# Output of a DFT surrogate for possibly hypothetical materials (not calculations)

ML-r2SCAN meta-GGA run on Cu3Fe3Ni2 [P4mm] finished: cohesive energy with spin-orbit coupling = 4.34 eV/atom
ML-r2SCAN+rVV10 run on Cs2ScMoS6 [Pnma], at 300 K finished: frequency below which heat is carried (90%) = 119 cm-1